Machine-learning estimates, not calculations

- Pnnm NiSb2(010) on Im-3m K(100): surrogate r²SCAN+rVV10 work of separation per unit area 1.21 J/m2
- P63/mmc Lu(10-11) on C2/c ZnSiO3(110): surrogate r²SCAN+rVV10 (remark: this method failed a lab check: work of separation) work of separation per unit area 2.91 J/m2
- bcc Li(111)/L10 NbIr(101) junction: surrogate r²SCAN+rVV10 work of separation per unit area 2.19 J/m2
- orthorhombic Sr<sub>2</sub>Si(100)/rock-salt MgO(100) junction: surrogate r²SCAN+rVV10 work of separation per unit area 0.36 J/m2
- P4/nmm TaMoN(001) on P42/mnm TiO2(100): surrogate r²SCAN+rVV10 (remark: this method failed a lab check: work of separation) work of separation per unit area 1.86 J/m2
- tetragonal Ni<sub>3</sub>P(110)/hexagonal Tc(10-11) junction: surrogate r²SCAN+rVV10 work of separation per unit area 4.05 J/m2
- hexagonal Pt<sub>2</sub>B(10-10)/cubic FeNi<sub>3</sub>(111) junction: surrogate r²SCAN+rVV10 work of separation per unit area 3.98 J/m2
- tetragonal FePt(001)/rhombohedral HgIn(11-20) junction: surrogate r²SCAN+rVV10 work of separation per unit area 2.69 J/m2
- orthorhombic AuSn<sub>4</sub>(010)/tetragonal BaAu<sub>2</sub>O<sub>4</sub>(100) junction: surrogate r²SCAN+rVV10 (remark: this method failed a lab check: work of separation) work of separation per unit area 2.09 J/m2
- Co(0001) in contact with Al-terminated 211 MAX-structured Ta<sub>2</sub>AlC(0001): surrogate r²SCAN+rVV10 (remark: this method has passed no lab check, and failed one on pairs that react) interface separation energy 3.9 J/m2
- hexagonal Ru(0001)/fcc Al(100) junction: surrogate r²SCAN+rVV10 work of separation per unit area 4.66 J/m2
- bcc Li(110)/hexagonal BN(0001) junction: surrogate r²SCAN+rVV10 (remark: this method failed a lab check: work of separation) work of separation per unit area 0.19 J/m2
- cubic AuZn(100)/monoclinic Ta<sub>2</sub>O<sub>5</sub>(111) junction: surrogate r²SCAN+rVV10 (remark: this method failed a lab check: work of separation) work of separation per unit area 1.14 J/m2
- cubic SrPd<sub>2</sub>(100)/monoclinic Ba<sub>2</sub>ZnO<sub>3</sub>(001) junction: surrogate r²SCAN+rVV10 (remark: this method failed a lab check: work of separation) work of separation per unit area 1.34 J/m2
- P6/mmm AlB2(10-12) on Fm-3m Na2Te(110): surrogate r²SCAN+rVV10 (remark: this method failed a lab check: work of separation) work of separation per unit area 0.77 J/m2
- rhombohedral Sr<sub>2</sub>NI(11-20)/orthorhombic Au<sub>2</sub>O<sub>3</sub>(100) junction: surrogate r²SCAN+rVV10 work of separation per unit area 2.3 J/m2